Surrogate-model predictions

We ran estimated r2SCAN on Si migration by the vacancy mechanism in SnO (P4/nmm) (tetragonal, on O's site, paired with a vacancy of O, charge 0) and found that its migration barrier is 1.73 eV.
When iron interstitial migration in rutile germanium dioxide (net charge 0) is calculated with ML-HSE06, the migration barrier is 0.4 eV.
When iron interstitial migration in wurtzite gallium nitride (triply positive) is calculated with ML-r2SCAN, the migration barrier is 1.51 eV.
When Ta migration by the interstitial mechanism in GaSb (F-43m) (zinc-blende, charge +2) is calculated with surrogate HSE06, the migration barrier is 1.68 eV.
When tantalum interstitial migration in hexagonal lanthanum oxide (triply positive) is calculated with estimated r2SCAN, the migration barrier is 1.7 eV.
When the hafnium–vacancy pair moving on the zirconium sublattice in tetragonal zirconia (net charge -4) is calculated with surrogate r2SCAN, the migration barrier is 3.28 eV.
We ran estimated r2SCAN on Sr migration by the vacancy mechanism in NiSi (Pnma) (orthorhombic, on Ni's site, paired with a vacancy of Ni) and found that its migration barrier is 2.58 eV.
We ran ML-estimated HSE06 on gallium interstitial migration in wurtzite beryllium oxide (singly positive) and found that its migration barrier is 0.83 eV.